CoMn3N4 (space group Cmmm) by ML-DFT-r2SCAN → plasma energy ħω_p 3.50 eV
VPbO3Cl (space group P-1), temperature: 300 by ML-DFT-r2SCAN → mean κ_lat at 300 K with no phonon–isotope scattering (r2SCAN phonon BTE) 1.61 W m-1 K-1
a-Ti0.6Ca0.4O1.16N0.29 on 4H-SiC by ML-r2SCAN with hybrid band edges (remark: a learned potential made the glass; this method failed a lab check) → conduction-band offset (Ti0.6Ca0.4O1.16N0.29 minus 4H-SiC) -0.43 eV
Pm-3m HoTl(110) on Pnma NaMgF3(010) by ML-r2SCAN+rVV10 (remark: this method failed a lab check) → interface separation energy 0.96 J m⁻²
Na3Nb2O8 (space group Cmcm) by ML-r2SCANh → low-frequency dielectric constant 7.9
a-Mg26.3Ge19.1O35N19.7 by an ML model of a learned potential → mass density ρm 3.48 g/cm^3
interface between MnSi and a-HfO2, with 2 O/nm² at the interface by ML-DFT-r2SCAN (remark: a learned potential made the glass) → ideal work of separation with unrelaxed surfaces 2.28 J m⁻²
Ga3K3Si3P4H9 (space group P1), (111) surface plane by ML-DFT-r2SCAN → surface energy per unit area 0.24 J m⁻²
Nb6Ca7O21 (space group Cccm) by ML-DFT-r2SCAN → compression modulus 155 GPa
Ga2Au8Mg (space group P-1), (1-10) surface plane by ML-DFT-r2SCAN → work function φ 4.69 eV
Zr3TiBe8W4N16 (space group Pmn21) by ML-DFT-HSE06 → predicted band gap 1.36 eV
Al2Se5O13 (space group P-1), (010) surface plane, from the bulk band edges by ML-r2SCAN+rVV10 → ionization potential (IP) 7.14 eV
MoMnO4 (space group I4_1/a) by ML-PBEsol+U → low-frequency dielectric constant 18.4
Nb3TaLi4O12 (space group R3) by ML-DFT-r2SCAN → predicted band gap 3.99 eV
InGaAs2(110) contacted by NbIr by ML-DFT-r2SCAN → specific interfacial energy 0.94 J m⁻²
V6Cu5Cs12O24 (space group P-1) by ML-r2SCAN+U → effective mass of holes 30.8 mₑ